compound, space group, method, result
InNbS2, No. 187, ML-r²SCAN, Poisson coefficient 0.27
"GaSb0.375As0.625–Al0.4375In0.5625P heterointerface, (001) orientation, at the in-plane lattice constant of AlAs0.375Sb0.625", -, ML-HSE06+SOC, predicted E_g(GaAs0.625Sb0.375) 0.44 eV
Hf2NiPt, P21/m, ML-r²SCAN, absolute value of the spin polarization at E_F 3 %
Hf9Mn2GaFe6, No. 146, ML-r²SCAN, net magnetization 0.06 μ_B/atom
BaNi4B, No. 191, ML-r²SCAN, vibrational contribution to the free energy at 1000 K -347 meV per atom
InI2Br11, Ibam, ML-HSE, predicted minimum direct band gap with spin-orbit coupling 2.4 eV
La9Mg2In, No. 123, ML-r²SCAN, solar absorptance of an opaque sample 31 %
HfPd14Zn, No. 123, ML-r²SCAN, "abs. cross section per particle volume (small sphere in water, 700–1350 nm) 3.8 μm²/μm³"
La2Sc10Al4ZnNi12Pd3, No. 8, ML-GGA-PBEsol, magnetic energy difference ΔE = E_other − E_FM (lowest-energy other order) 1 meV per magnetic atom
CoSnTeO6, P-31c, ML-r2SCAN+U, maximum on-site magnetic moment 2.7 μB
VPt5Au4, No. 123, ML-r²SCAN, DOS at E_F with SOC 0.7 per eV per atom
La6Mg3In18Sn4Pt3, Pm, ML-r²SCAN, R(550 nm) 62 %